A fitted model's guesses for possibly hypothetical materials:

Within ML-r²SCAN, WNi4 on Ge(001) is found to have an interface energy of 0.50 J/m².
TaNi2Ga on ZnO(0001) was studied in ML-r²SCAN, where its interface energy equals 0.04 J/m².